Learned estimates of DFT results

## Ga4MgSr5 (#123)
ML-r²SCAN results
plasma frequency ω_p: 4.53 eV

## glassy Si0.73Lu0.18Sr0.09O1.687N0.089
ML-r2SCAN+rVV10 results
remark: a learned potential made the glass
modulus of elasticity in tension: 77 GPa

## zinc germanium nitride (#33), Ge antisite on the N site (Ge_N)
ML-r2SCAN with HSE06 band edges results
remark: further charges may be stable
(0/+) defect level above the top of the valence band: 1.34 eV

## a-SrO–Al2O3 (77.3 mol% SrO, 22.7 mol% Al2O3)
ML-r2SCAN with HSE06's shift results
remark: a learned potential made the glass; this method failed a lab check
predicted Tauc-plot optical bandgap: 4.55 eV

## monolayer MoSSe (Se side down) on Rh(100)
ML-r2SCAN+rVV10 results
work of separation without relaxation: 1.57 J/m^2

## hexagonal Re(0001)/trigonal AlPO4(0001) interface
ML-r2SCAN+rVV10 with HSE06 band edges results
remark: this method failed a lab check
electron barrier height: 2.97 eV

## Au(001) on ThO2(111) (fluorite structure)
ML-r2SCAN+rVV10 with HSE06 band edges results
electron barrier height: 3.19 eV

## NbLa5N6 (#189)
ML-r²SCAN results
plasma frequency ω_p: 2.19 eV

## a-BaO–Nb2O5–TiO2–SiO2 (39.1 mol% BaO, 18.3 mol% Nb2O5, 27.2 mol% TiO2, 15.4 mol% SiO2)
ML-r2SCAN+rVV10 results
remark: a learned potential made the glass
formation energy per atom (E_form): -3.18 eV atom⁻¹

## MoMgCa2O6 (#14), (0 1 0) slab
an ML model of the study of adsorption in HSE06 (starting from r2SCAN's structures) results
HSE06 adsorption energy of H: -0.81 eV

## Ti3Rh5/GaSb(110) Schottky junction
ML-r²SCAN results
interface energy: 0.55 J/m^2

## PtFr2Cl6 (#225), (1 1 0) slab, from the bulk band edges
ML-r2SCAN+rVV10 results
ionization potential (IP): 7.30 eV

## K3Ce3HfS8 (R-3m), Hf on K's site
ML-r2SCAN+rVV10 with HSE06 band edges results
remark: further charges may be stable
(-/0) defect level above the top of the valence band: 2.61 eV

## InAlAs (In content 87.5%)–InAlSb (In content 6.25%) heterointerface on a (001) InAs substrate
ML-HSE06 + spin-orbit coupling results
remark: this method failed a lab check
electron barrier from In0.875Al0.125As into In0.0625Al0.9375Sb: 1.20 eV

## SnMgAg2Se4 (#6)
ML-r2SCAN+rVV10 results
E_f: -0.52 eV atom⁻¹

## InNi gate electrode on a-SiO2
ML-r²SCAN results
remark: a learned potential made the glass
ideal work of separation with unrelaxed surfaces: 0.04 J/m^2